Properties predicted by machine learning for possibly hypothetical materials (not calculations).

We ran ML-r2SCAN on the boron–ruthenium anti-site defect pair in ruthenium monoboride (RuB) (Pnma, No. 62) (charge: 0) and found that its energy cost of swapping two nearby atoms is 6.6 eV.
We ran ML-r²SCAN+rVV10 on a-SiAlO<sub>x</sub>N<sub>y</sub> (Si:Al = 94:6, O:N = 61:39) (remark: a learned potential made the glass) and found that its mass per unit volume is 2.7 g/cc.
We ran an ML model of a dielectric-dependent hybrid + SOC on β-AlGaO3/β-Ga2O3 on β-Ga2Se3(001) (remark: this method failed a lab check) and found that its conduction band offset (β-Ga<sub>2</sub>O<sub>3</sub> relative to β-AlGaO<sub>3</sub>) is -0.9 eV.
We ran ML-r²SCAN+rVV10 on a HgCdKAs<sub>2</sub>(01-2) slab (P-1, No. 2) and found that its ionization energy is 3.8 eV.
When BaSiSO<sub>6</sub> (P312, No. 149) is calculated with ML-HSE06, the high-frequency relative permittivity is 2.9.
We ran ML-r²SCAN+rVV10 on tetragonal GeO<sub>2</sub>(100) with an orthorhombic PrScO<sub>3</sub>(101) overlayer (remark: this method failed a lab check) and found that its work of separation W<sub>sep</sub> is 1.5 J/m2.
When ZnCa<sub>7</sub>Ge<sub>16</sub>O<sub>40</sub> (P1, No. 1) is calculated with ML-HSE06, the E<sub>form</sub> is -2.1 eV/atom.
When Ga<sub>2</sub>IrLa<sub>4</sub> (C2/m, No. 12) is calculated with ML-r2SCAN, the modulus of rigidity is 17 GPa.
When a-Ge<sub>0.18</sub>Sb<sub>0.06</sub>Se<sub>0.4</sub>S<sub>0.36</sub> is calculated with ML-r²SCAN+rVV10 (remark: a learned potential made the glass), the modulus of elasticity is 13 GPa.
We ran ML-r²SCAN+rVV10 with HSE06 band edges on the tetragonal Zr<sub>3</sub>GeO<sub>8</sub>(101)/InSe(0001) (P6<sub>3</sub>/mmc) interface and found that its valence band offset (Zr<sub>3</sub>GeO<sub>8</sub> relative to InSe) is -1.4 eV.
We ran ML-r2SCAN on Ga<sub>2</sub>PtMn (P4/mmm, No. 123) and found that its E<sub>form</sub> is -0.4 eV/atom.
We ran ML-PBEsol on an Al<sub>3</sub>RhHf<sub>2</sub>(11-20) slab (P6<sub>3</sub>/mmc, No. 194) and found that its surface energy σ is 2.0 J/m2.
When Ir<sub>9</sub>FeSc<sub>2</sub> (P4/mmm, No. 123) is calculated with ML-PBEsol + SOC, the electrical resistivity at 300 K is 40 μΩ cm.
We ran ML-r2SCAN on NaBa4Be2Zr2B6O18Br3 (P42nm) and found that its predicted VBM–CBM gap is 4.5 eV.
When a VSBr(100) slab (C2/m, No. 12) is calculated with ML-r²SCAN+rVV10, the ionization energy is 5.7 eV.
When Ti<sub>3</sub>CaRa<sub>2</sub>O<sub>9</sub> (Fmm2, No. 42) is calculated with ML-r2SCAN, the conduction-band effective mass is 1.1 mₑ.
When Ti<sub>4</sub>ZrAs<sub>3</sub> (Pnma, No. 62) is calculated with ML-r²SCAN, quasi-harmonic to first order, the average linear CTE at room temperature (r2SCAN) is 10 ppm/°C.
We ran ML-r2SCAN on the (110) surface of CaZr4Ir5 (P4/mmm) and found that its surface energy σ is 1.5 J/m2.
When a dilute Ni solute in Te (I41/amd) is calculated with ML-r2SCAN, the heat of solution ΔH<sub>sol</sub> from the pure element is 0.1 eV.
We ran ML-r²SCAN+rVV10 with HSE06 band edges on monolayer PdSe2 on In(001) (remark: this method failed a lab check) and found that its n-type Schottky barrier height is 0.7 eV.
When the AlAsSb (43.75% Sb)/InP heterojunction, pseudomorphic on InP(001) is calculated with ML-HSE06 + SOC (remark: this method failed a lab check), the valence band offset (AlAs<sub>0.5625</sub>Sb<sub>0.4375</sub> relative to InP) is 0.4 eV.
We ran ML-r2SCAN on TiHf<sub>3</sub>Pb<sub>4</sub>O<sub>12</sub> (Pc, No. 7) (remark: without LO-TO splitting) and found that its highest-frequency Γ mode without LO–TO splitting is 794 cm⁻¹.
When AuNi<sub>8</sub>Pa<sub>4</sub>La<sub>3</sub> (Pmmn, No. 59) is calculated with ML-r2SCAN, the predicted VBM–CBM gap is 0.0 eV.
We ran ML-r²SCAN+rVV10 with HSE06 band edges on interstitial H in CuAsO4 (C2/m) (remark: further charges may be stable) and found that its donor level (+/0) above E<sub>v</sub> is 1.5 eV.